Estimated by a model fitted to DFT

Within ML-estimated HSE06, Ag on Hf's site next to interstitial Na in monoclinic HfO2 (remark: shallow levels aren't counted) is found to have a location of ε(0/-1) above the valence band edge of 1.43 eV.